Machine-learned estimates follow: all values approximate what the named method would give, and none is a calculation or measurement. Some random noise has been added.

In ML-estimated r2SCAN+rVV10, the work of adhesion (energy per area to part the interface into relaxed surfaces, leaving the impurity where the energy is lower) associated with the In(101)/TaN(110) (rock salt type) interface with 1.36 ML of carbon (remark: this method has passed no lab check, and failed one on pairs that react) is 1.1 J/m².
If you need the relaxed interfacial work of separation for the Pb(111)-on-B-ended aluminium diboride-type VB₂(0001) interface carrying 0.71 ML of boron (remark: not checked against measurements), ML-estimated DFT (r2SCAN) gives 0.42 J/m².
For CoAl(110)/TaN(112̄0) (ε-TaN type) with 0.43 ML of hydrogen between film and substrate (remark: not checked against measurements), the relaxed work of separation at the ML-estimated DFT (r2SCAN) level of theory is 0.7 J/m².
The short answer is that the ML-estimated r2SCAN+rVV10 film-substrate work of separation (including relaxation, with the impurity remaining on the surface where it is more stable) for the Sc(0001)/In₂O₃(110) (bixbyite type) junction incorporating boron at a coverage of 1.00 ML (remark: this method failed a lab check: a work of adhesion's change between two substrates) is 4.62 J/m².
For CuZn(110) deposited over a sheet density of 9.4e14 hydrogen atoms per cm² on rock salt-type MgO(110) (remark: not checked against measurements), the interfacial work of separation at the ML-estimated DFT (r2SCAN) level of theory is 1.35 J/m².
Based on ML-estimated r2SCAN+rVV10, the work of separation after relaxation for TiN(001)/Ti-ended aluminium diboride-type TiB₂(0001) with 1/3 ML of carbon between film and substrate (remark: this method has passed no lab check, and failed one on pairs that react) is estimated at 1.58 J/m².
Within ML-estimated DFT (r2SCAN), the relaxed film-substrate work of separation for the Bi(0001)/MnP-type PtSi(111) interface with 2.3 silicon atoms per square nanometre (remark: not checked against measurements) comes to 0.63 J/m².
For ZrO₂(1̄11) (baddeleyite type) covered first with magnesium at an areal density of 5.6 nm^-2 and then with Ag(001) (remark: not checked against measurements), we find the ML-estimated DFT (r2SCAN) impurity-modified work of separation to be 0.8 J/m².
Question: For a film of Ru(0001) on TaN(112̄0) (ε-TaN type) with silicon at 0.41 monolayer coverage at the interface (remark: not checked against measurements), what is the film-substrate work of separation (including relaxation, with the impurity remaining on the surface where it is more stable) in ML-estimated DFT (r2SCAN)? Answer: 1.5 J/m².
The short answer is that the ML-estimated r2SCAN+rVV10 relaxed separation work for Os(0001) on B-ended aluminium diboride-type TiB₂(0001) with silicon at a dose of 1.4e15 cm^-2 between them (remark: this method has passed no lab check, and failed one on pairs that react) is 3.4 J/m².
Next is Ru(0001) on CuAl2-type Ni₂B(101) with sulfur at a dose of 7.9e14 cm^-2 trapped beneath the film (remark: not checked against measurements), where ML-estimated DFT (r2SCAN) puts the relaxed film-substrate work of separation at about 0.90 J/m².
Evaluating the relaxed work of adhesion for Fe(110) on rock salt-type NaCl(110) with 10.6 atoms/nm² of hydrogen trapped beneath the film (remark: this method failed a lab check: a work of adhesion's change between two substrates) with ML-estimated r2SCAN+rVV10 gives about 0.53 J/m².
With the ML-estimated r2SCAN+rVV10 functional, the relaxed separation work for the Cu(001)/ZrO2-ended cubic perovskite-type BaZrO₃(001) boundary decorated with 13.6 atoms of boron per square nanometre (remark: this method failed a lab check: a work of adhesion's change between two substrates) works out to about 1.31 J/m².
The relaxed separation energy per unit area that ML-estimated DFT (r2SCAN) assigns to the interface between Nb(110) and zircon-type HfSiO₄(101) containing chlorine at 3/4 monolayer coverage (remark: not checked against measurements) is about 0.2 J/m².
At the ML-estimated r2SCAN+rVV10 level, the work of adhesion (energy per area to part the interface into relaxed surfaces, leaving the impurity where the energy is lower) for the Pd(111)/Ti-ended aluminium diboride-type TiB₂(0001) boundary decorated with manganese at a coverage of 0.44 ML (remark: this method has passed no lab check, and failed one on pairs that react) is about 5.1 J/m².
Next is In(101) on anti-CdI2-type Ta₂C(0001) with 1.2e15 zirconium atoms per square centimetre between them (remark: this method has passed no lab check, and failed one on pairs that react), where ML-estimated r2SCAN+rVV10 puts the impurity-modified work of separation at 2.6 J/m².
Method: ML-estimated r2SCAN+rVV10; property: work of separation; structure: the Sn(100)/fluorite-type CeO₂(111) junction incorporating 7.9 atoms of chromium per square nanometre (remark: this method failed a lab check: a work of adhesion's change between two substrates); value: 1.6 J/m².
